Read every value below as a machine-learned estimate of what the stated method would give, not as a calculation or measurement. Some random noise has been added.

In the estimated r2SCAN description of Ag at an interstitial site at the interface of MoNi3 on Si(110) (remark: an idealized interface), the segregation energy (minimum dopant energy over interface sites minus its energy within the semiconductor) is -2.1 eV.
Estimated r2SCAN predicts the bulk-to-interface segregation energy for the Se-on-Ge substitution where ScCu2Ga meets Ge(001) (remark: an idealized interface) to be -3.3 eV.
In estimated r2SCAN, the segregation energy per dopant atom associated with substitutional Al on the Si site placed at the Al-on-SiGe(110) interface (remark: an idealized interface) is -0.7 eV.
With estimated r2SCAN, the segregation energy (energy change on moving the dopant from inside the semiconductor to its most stable interface site) for the Ni_i defect placed at the amorphous Al0.9Mg0.1O1.45-on-SiGe(001) interface (remark: an idealized interface; a learned potential made the glass) is about 0.1 eV.
Estimated r2SCAN puts the segregation energy (energy change on moving the dopant from inside the semiconductor to its most stable interface site) for an interface between Ni3Si and Ge(001) containing Se on a host lattice site (remark: an idealized interface) at -2.5 eV.
Applied to an interface between Rh (fcc) and Si(111) containing an extra O atom between lattice sites (remark: an idealized interface), estimated r2SCAN gives the segregation energy (dopant energy at the best interface site minus that inside the semiconductor) as about -0.5 eV.
Note on interstitial Co sitting between the PdGa film and the Si(001) surface (remark: an idealized interface): best-site segregation energy (interface minus semiconductor interior) with estimated r2SCAN is -1.7 eV.
The table lists the estimated r2SCAN minimum segregation energy (interface minus semiconductor interior, at the most favourable site) for a substitutional Se atom at the amorphous AlO1.29N0.14/Si(001) interface (remark: an idealized interface; a learned potential made the glass) as about -1.3 eV.
With the estimated r2SCAN functional, the dopant segregation energy for the Hf interstitial at the interface of K on Si(111) (remark: an idealized interface) works out to -1.67 eV.
Question: For an extra Au atom between lattice sites in the interfacial region of Pt/Ge(111) (remark: an idealized interface), what is the bulk-to-interface segregation energy in estimated r2SCAN? Answer: -2.7 eV.
With estimated r2SCAN, the segregation energy (dopant energy at the best interface site minus that inside the semiconductor) for Ge at a site normally held by Si at the interface that Si(001) forms with Hf2Ni (remark: an idealized interface) is 0.17 eV.
[estimated r2SCAN] The segregation energy (minimum dopant energy over interface sites minus its energy within the semiconductor) for an interface between LaSn3 and Si(001) containing one As atom in place of a host Si atom (remark: an idealized interface) is -1.13 eV.
Question: For Se on a host lattice site at the Si(111) face beneath a layer of Pt2Si (remark: an idealized interface), what is the interfacial segregation energy in estimated r2SCAN? Answer: -2.0 eV.
The best-site segregation energy (interface minus semiconductor interior) obtained with estimated r2SCAN for the amorphous In0.8Nb0.2O1.7/Si(001) interface with the Nb_i defect (remark: an idealized interface; a learned potential made the glass) is -1.0 eV.
